# Predictions of a model fitted to DFT for possibly hypothetical materials (not simulated directly)

Calculations on a (01-18) slab of rhombohedral Ga1 Re5 Zr3 (R-3m, no. 166) with ML-DFT-r2SCAN yield a surface formation energy of 2.73 J m⁻².